Calculated results with some random noise added

1. Si-I, B-vacancy complex (B_Si–V_Si): approximate DFT-HSE06 complex binding energy (positive means attraction) for (B_Si-V_Si)^{-} formed from B_Si^{-} + V_Si^{0} 0.08 eV
2. hexagonal GaN, Ge–P complex (Ge_Ga–P_N): approximate DFT-HSE06 complex binding energy (positive means attraction) for neutral defects -0.17 eV